Machine-learning estimates, not calculations

I41/amd Mo2N(101) on Cmcm ZrSi2(010)
functional: ML-estimated r²SCAN+rVV10
work of separation: 4.93 J/m²